| formula | space group | functional | interband ε2 (1 eV) |
|---|---|---|---|
| Ag3ZnAl5Mn24Y2 | No. 21 | ML-DFT-r2SCAN | 37.3 |